Estimated by a model fitted to DFT

HfO2 in Pca21, C_O substitutional defect as a nearest neighbour of Lu substituting for Hf
functional: estimated HSE06
remark: shallow levels aren't counted
+1/0 thermodynamic level (from VBM): 3.17 eV